| compound | space group | case | theory | remark | estimated gap at face [eV] |
|---|---|---|---|---|---|
| Au₂BaO₄(0 0 1) surface | #88 | - | ML-r²SCAN | - | 0.5 |
| K₅O₄Si(1 1 0) surface | #58 | - | ML-r²SCAN | - | 0.7 |
| ordered CaSe₀.₈S₀.₂(0 0 1) surface | #71 | - | ML-r2SCAN+rVV10 | - | 2.4 |
| RbSbZn(101̄0) surface | #194 | - | ML-r2SCAN+rVV10 | - | 0.7 |
| Al₂Ba₃O₆(0 0 1) surface | #139 | - | ML-r²SCAN | - | 2.0 |
| strontium zinc oxysulfide (SrZnOS) | #63 | (0 0 1) facet | ML-r²SCAN | - | 2.8 |
| Sr(OH)I | Pnma | (011) surface | ML-r2SCAN+rVV10 | - | 4.2 |
| SrZnAsF | P4/nmm | (102) surface | ML-r²SCAN | - | 1.0 |
| Mg₄N₁₂OP₆(1 0 0) surface | #217 | - | ML-r²SCAN | - | 1.1 |
| Br₂Te₂Th(1 0 0) surface | #22 | - | ML-r2SCAN+rVV10 | - | 0.8 |
| FrPbCl3 | P4/mbm | (001) surface | ML-r2SCAN+rVV10 | - | 2.6 |
| BaCsH₃(101̄4) surface | #166 | - | ML-r²SCAN | - | 2.6 |
| CrF₆Na(1 0 1) surface | #62 | - | ML-r2SCAN+U | - | 0.6 |
| B₄Li₆O₉(1 0 0) surface | #14 | - | ML-r²SCAN | - | 5.2 |
| BiIn₂S₆Sc(0 0 1) surface | #11 | - | ML-r2SCAN+rVV10 | - | 1.8 |
| Co10O11 | P-1 | (101) surface | ML-r2SCAN+U | - | 0.8 |
| zinc peroxide (ZnO₂) | #33 | (1 1 0) facet | ML-r²SCAN | - | 2.2 |
| Ba2BeH6 | P-3m1 | (10-13) surface | ML-r²SCAN | - | 3.4 |
| AuMnO2 | R-3m | (11-20) surface | ML-r²SCAN | - | 0.4 |
| Al₄Se₇Sn(1 0 1̄) surface | #7 | - | ML-r2SCAN+rVV10 | - | 2.3 |
| C₆Cs₂LiN₉(101̄0) surface | #176 | - | ML-r²SCAN | - | 4.8 |
| AlBaBeS₃(1 0 0) surface | #63 | - | ML-r²SCAN | - | 1.5 |
| CaMoF5 | C2/c | (100) surface | ML-r2SCAN+U | - | 3.0 |
| DyErBi4O8F2 | P21/c | (10-2) surface | ML-r²SCAN | 4f levels left out | 2.2 |